- tetragonal CuSrSF (space group P4/nmm, No. 129), magnesium replacing copper: ML-r2SCAN with HSE06 band edges (remark: further charges may be stable) transition level above valence band (0/-1) 2.72 eV
- I-4 ZnGa2S4(100) on Pna21 ZnSiN2(010): ML-r2SCAN+rVV10 with HSE06 band edges valence offset (film less substrate) -0.37 eV
- CaIrZn (space group Imma): ML-r2SCAN+rVV10, quasi-harmonic to first order mean linear thermal expansion at 300 K by r2SCAN 11.7 10⁻⁶/K
- MoAl$_{5}$/α-Ga$_{2}$O$_{3}$ (11$\bar{2}$0) interface: ML-DFT (r2SCAN) interface energy -4.11 J/m²
- rhombohedral GaSc$_{3}$N$_{4}$ (space group R$\bar{3}$m, No. 166), nitrogen vacancy defect: ML-hybrid DFT (HSE06) (remark: further charges may be stable) transition level above valence band (+1/0) 1.63 eV
- HoIrSi (space group Pnma): ML-DFT (r2SCAN) plasma frequency 2.75 eV
- cubic KCl (110) on top of body-centered cubic Mo (111): ML-r2SCAN+rVV10 (remark: this method failed a lab check) work of separation 0.76 J/m²
- monoclinic Cu$_{2}$GeSe$_{2}$S (space group Cc, No. 9): ML-DFT (r2SCAN) estimated band gap 0.12 eV
- monoclinic Pb$_{2}$Nb$_{2}$O$_{15}$Se$_{4}$ (space group C2/c, No. 15): ML-DFT (r2SCAN) electronic permittivity 4.41
- W (110) on a corundum-type Ga$_{2}$O$_{3}$ (11$\bar{2}$0) substrate: ML-r2SCAN+rVV10 with HSE06 band edges electron barrier 0.45 eV
- CoNi (space group P-6m2), Ni migration by the interstitial mechanism, path: the easiest: ML-r2SCAN on a learned potential's paths migration barrier 0.26 eV
- Cr2CuC (space group Imm2): ML-r2SCAN, quasi-harmonic to first order mean linear thermal expansion at 300 K by r2SCAN 9.6 10⁻⁶/K
- TcC3O3F (space group I-43m): ML-hybrid DFT (HSE06) estimated band gap 4.58 eV
- SrSi/AlGaN$_{2}$ (10$\bar{1}$0) interface: ML-r2SCAN with HSE06 band edges (remark: this method failed a lab check) electron barrier 1.55 eV
- CsCaP (space group P4/nmm), (001) surface: ML-r2SCAN+rVV10 ionization potential 1.92 eV
- orthorhombic Ga$_{4}$CoIrCa$_{2}$ (space group Amm2, No. 38): ML-DFT (r2SCAN) plasma frequency 3.54 eV
- pectolite (NaCa$_{2}$Si$_{3}$O$_{9}$H), aluminum replacing silicon: ML-r2SCAN with HSE06 band edges (remark: further charges may be stable) transition level above valence band (0/-1) 1.73 eV
- monoclinic KBeS$_{3}$C$_{3}$N$_{3}$ (space group P2$_{1}$/c, No. 14), (10$\bar{2}$) surface plane: ML-DFT (r2SCAN) surface energy 0.11 J/m²
- triclinic NbNiNdBaO$_{6}$ (space group P1, No. 1): ML-hybrid DFT (HSE06) (remark: 4f levels left out) estimated band gap 4.56 eV
- a-SiO$_{2}$–La$_{2}$O$_{3}$–Al$_{2}$O$_{3}$ (64.9 mol% SiO$_{2}$, 27.7 mol% La$_{2}$O$_{3}$, 7.4 mol% Al$_{2}$O$_{3}$): an ML model of a learned potential density 4.20 g/cm³
- amorphous Fe81Na13Zr6 oxide: ML-r2SCAN+rVV10 (remark: a learned potential made the glass) formation energy -2.17 eV/atom
- orthorhombic Nb$_{2}$C (100)/rhombohedral InF$_{3}$ (10$\bar{1}$4), lattice match 2: ML-r2SCAN+rVV10 with HSE06 band edges (remark: this method failed a lab check) electron barrier 0.46 eV
- triclinic Co$_{3}$Cd$_{2}$MnB$_{4}$O$_{12}$ (space group P$\bar{1}$, No. 2): ML-r2SCAN+U formation energy -2.03 eV per atom
- amorphous Lu56B44 oxynitride with 50% N: ML-r2SCAN with HSE06's shift (remark: a learned potential made the glass; this method failed a lab check) estimated Tauc gap 3.85 eV
- a-Si$_{87}$N$_{10}$O$_{3}$ (ρ = 2.511 g/cm³): ML-r2SCAN+rVV10 (remark: a learned potential made the glass) formation energy -0.04 eV/atom
- trigonal Bi$_{3}$Mn$_{4}$Ti$_{3}$Ta$_{3}$O$_{24}$ (space group P3, No. 143): ML-DFT (r2SCAN) mean lattice thermal conductivity with one isotope of each element at 300 K by the Boltzmann equation in r2SCAN 2.03 W/(m K)
- a-SiO$_{2}$–BaO–Nb$_{2}$O$_{5}$ (45.3 mol% SiO$_{2}$, 38.4 mol% BaO, 16.3 mol% Nb$_{2}$O$_{5}$): ML-r2SCAN with HSE06's shift (remark: a learned potential made the glass; this method failed a lab check) estimated Tauc gap 4.75 eV
- tetragonal Cd$_{3}$Zn$_{4}$Si$_{6}$As$_{12}$P$_{2}$ (space group I$\bar{4}$, No. 82): ML-DFT (r2SCAN) mean lattice thermal conductivity with one isotope of each element at 300 K by the Boltzmann equation in r2SCAN 7.3 W/(m K)
- monolayer InSe on Fe(110): ML-r2SCAN+rVV10 unrelaxed work of separation 2.31 J/m²
- tetragonal Ni$_{3}$Sm$_{5}$C$_{7}$S$_{9}$ (space group P4/m, No. 83): ML-DFT (r2SCAN) formation energy -1.09 eV per atom
- amorphous B56Ni44 oxynitride with 33% N: ML-r2SCAN+rVV10 (remark: a learned potential made the glass) density 3.28 g/cm³
- rhombohedral TaFeCdCaO$_{6}$ (space group R3, No. 146): ML-hybrid DFT (HSE06) electronic permittivity 4.69